# Predictions of a model fitted to DFT (not simulated directly)

Crystal & Functional & Remark & Work of separation [J m⁻²] \\
\hline
Ti$_{3}$AlC(100) [Pm$\bar{3}$m] on HfB$_{2}$(11$\bar{2}$0) [P6/mmm] & ML-r²SCAN+rVV10 & this method failed a lab check & 4.38 \\
WSi$_{2}$(001) [I4/mmm] on ZnO(10$\bar{1}$0) [P6$_{3}$mc] & ML-r²SCAN+rVV10 & this method failed a lab check & 2.27 \\
Hf$_{2}$Si(001) [I4/mcm] on CsPbF$_{3}$(100) [Pm$\bar{3}$m] & ML-r²SCAN+rVV10 & this method failed a lab check & 2.11 \\
NbRh$_{3}$(110) [Pm$\bar{3}$m] on Pt(111) [Fm$\bar{3}$m] & ML-r²SCAN+rVV10 & this method failed a lab check & 4.95 \\
Pm-3m NbIr3(110) on I41/amd Mo2N(101) & ML-r²SCAN+rVV10 & this method failed a lab check & 5.94 \\
Fm-3m NbN(100) on P-6m2 InSe(0001) & ML-r²SCAN+rVV10 & this method failed a lab check & 0.68 \\
Ni$_{3}$Sn$_{4}$(100) [C2/m] on Ba$_{2}$ZrO$_{4}$(001) [I4/mmm] & ML-r²SCAN+rVV10 & this method failed a lab check & 1.29 \\
R3m MoS2(0001) on R-3c AlF3(11-20) & ML-r²SCAN+rVV10 & this method failed a lab check & 0.18 \\
P63/mmc Nb4AlC3(0001) on Pm-3m ScAl3(100) & ML-r²SCAN+rVV10 & this method failed a lab check & 3.88 \\
P63/mmc Cr2AlC(10-10) on F-43m BeTe(110) & ML-r²SCAN+rVV10 & this method failed a lab check & 0.64 \\
MgF$_{2}$(110) [P4$_{2}$/mnm] on TaSb$_{2}$(10$\bar{1}$) [C2/m] & ML-r²SCAN+rVV10 & this method failed a lab check & 0.32 \\
P42/mnm RuO2(100) on Pm-3m RuAl(110) & ML-r²SCAN+rVV10 & this method failed a lab check & 3.39 \\
CuAl$_{2}$(110) [I4/mcm] on Si$_{3}$Ge(110) [P$\bar{4}$m2] [diamond structure (100)] & ML-r²SCAN+rVV10 & this method failed a lab check & 2.15 \\
TbAsO$_{4}$(110) [I4$_{1}$/amd] on BiOCl(001) [P4/nmm], fit 2 & ML-r²SCAN+rVV10 & this method failed a lab check & 0.29 \\
Mo(110) [Im$\bar{3}$m] on YSb(100) [Fm$\bar{3}$m] & ML-r²SCAN+rVV10 & this method failed a lab check & 2.53 \\
Fd-3m Mg2GeO4(110) on R-3m KTbS2(0001) & ML-r²SCAN+rVV10 & this method failed a lab check & 0.67 \\